Surrogate-model predictions

We ran surrogate HSE06 on the C_La-V_O complex in A-type La2O3 and found that its binding energy (positive if they attract) (C_La(-3) + v_O(+1) → C_La–v_O(-2)) is 1.69 eV.
We ran estimated HSE06 on the Ga_As-F_i pair in zinc-blende GaAs and found that its association energy for Ga_As(0) + F_i(+1) → Ga_As–F_i(+1) is 1.04 eV.
We ran ML-estimated HSE06 on a single Mn interstitial with an interstitial H atom as its nearest neighbour in wurtzite ZnO (remark: shallow levels aren't counted) and found that its ε(+4/+3) above the valence band maximum is 0.21 eV.
We ran ML-estimated HSE06 on diffusing Au interstitials, q = +2 in CaF2 (Fm-3m) (fluorite-type) and found that its long-range migration barrier is 1.89 eV.
When the Cl_O-Hf_Zr complex in monoclinic ZrO2 is calculated with estimated HSE06 (remark: shallow levels aren't counted), the CBM-referenced depth of ε(+3/+1) is 4.68 eV.
We ran ML-estimated HSE06 on a complex of iodine replacing an oxygen atom and sulfur replacing an oxygen atom in monoclinic HfO2 (P21/c) and found that its binding energy associated with I_O(+1) + S_O(+4) → I_O–S_O(+5) is 0.38 eV.
We ran ML-estimated HSE06 on the first-neighbour pair formed by Ta substituting for Ti and Hf occupying one Ti site in anatase TiO2 and found that its complex binding energy with E_F at the host's own trapped hole's level is -0.05 eV.
When the F interstitial and Cl at a site normally held by Sb on neighbouring sites in zinc-blende GaSb is calculated with ML-estimated HSE06, the defect-pair binding energy for Cl_Sb(0) + F_i(-1) → Cl_Sb–F_i(-1) is 0.6 eV.